Estimates, from a fitted model

Columns: ML-estimated mean atomic volume [Å³]; ML-estimated bulk modulus [GPa]; ML-estimated formation enthalpy [eV/atom]; ML-estimated Young's modulus [GPa]; ML-estimated Debye temperature [K]
CsTe<sub>2</sub>Tl = 40 15.7 -0.66 22.4 110
CuSb(PSe3)2 = 25 29.9 -0.19 32.7 180
Nb<sub>2</sub>Pd = 16.7 199 -0.19 171 310
Ir<sub>6</sub>Si<sub>5</sub> = 13.8 240 -0.63 280 330
Ga<sub>2</sub>K<sub>2</sub>N<sub>3</sub> = 15.7 82 -0.44 110 410
Br<sub>5</sub>CsLa<sub>2</sub> (P2<sub>1</sub>/c) = 36 18.9 -2.17 23.8 140
SiMo2 = 14.3 245 -0.37 329 540
Be<sub>6</sub>Fe<sub>3</sub>Nd<sub>2</sub> = 13.6 93 -0.09 115 380
K0.2Tl1.8MoO4 = 19.2 25.8 -1.61 28.2 170
Ca<sub>1.99</sub>Co<sub>0.01</sub>ZnRhO<sub>6</sub> = 11.6 148 -2.02 129 450
C<sub>2</sub>F<sub>9</sub>Pr<sub>5</sub> = 15.7 90 -3.39 103 340
Br<sub>10</sub>Ce<sub>6</sub>Co = 32 24.4 -1.91 29.5 150
AsBBa<sub>3</sub>S<sub>7</sub> = 26 33.6 -1.47 39.9 220
Cl<sub>5</sub>NaTl<sub>3</sub> = 29 19.0 -1.27 19.9 140
Ce3SiBr3 (I4132) = 31 38.6 -1.67 50 190
CsO<sub>4</sub>PSr = 16.2 53 -3.00 66 320
F<sub>7</sub>MgV = 13.2 23.0 -3.13 56 380
BaO<sub>9</sub>PbW<sub>2</sub> = 14.6 74 -2.20 85 260
Hf<sub>3</sub>Ni<sub>3</sub>Pb<sub>4</sub> = 19.7 106 -0.36 124 230
FeO<sub>3</sub>Si<sub>0.25</sub>Zr<sub>0.75</sub> (P2<sub>1</sub>/c) = 11.2 169 -2.74 170 520
AlNi<sub>3</sub>O = 10.7 186 -0.94 170 370
SbAsOCl8 = 27 9.3 -0.81 13.9 150
As<sub>7</sub>Ca<sub>6</sub>KO<sub>24</sub> = 14.0 78 -2.30 97 430
F<sub>6</sub>Rb<sub>2</sub>Ti = 16.4 24.2 -3.44 35.7 250
Li<sub>6</sub>Se<sub>7</sub>Si<sub>2</sub> = 22 31.0 -1.14 35.8 250
As<sub>2</sub>CuGeSe<sub>6</sub> = 24 29.4 -0.21 35.0 190
Li<sub>11.7</sub>Ag<sub>1.3</sub>P<sub>4</sub>N<sub>10</sub>Cl<sub>3</sub> = 11.6 72 -1.06 97 530
PSe7ISb6 (P-1) = 30 25.3 -0.18 29.4 160
As<sub>3</sub>H<sub>5</sub>Nd<sub>2</sub>O<sub>10</sub> (P2<sub>1</sub>/c) = 12.4 48.7 -1.89 63 330
Ba<sub>2</sub>InLaS<sub>8</sub>Tm<sub>2</sub> = 25 59 -2.14 76 260
F<sub>6</sub>FeH<sub>8</sub>O<sub>4</sub>Si = 9.4 32.9 -1.86 45.8 410
GaH<sub>2</sub>IBr<sub>0.1</sub>Cl<sub>0.9</sub> = 25 8.8 -0.50 11.1 130